Formula & Symmetry & Method & Result \\
\hline
Au₅AlSn₂ & C2/m & ML-DFT-r2SCAN & ratio of bulk modulus to shear modulus 5.36 \\
NaAgAlF6 & P42nm & ML-r2SCAN+U shifted to the HSE06 gap & Δn(589 nm) 0.127 \\